Machine-learning estimates, not calculations

We ran ML-HSE on a substitutional Ti impurity at the Hf site neighboring a vanadium interstitial in o-hafnium(IV) oxide (Pca2₁) (remark: shallow levels aren't counted) and found that its E(+2/+1) - E_VBM is 3.07 eV.
When Au on Si's site next to C on Si's site in 4H-SiC is calculated with ML-HSE06, the binding energy of the 0 complex is 0.48 eV.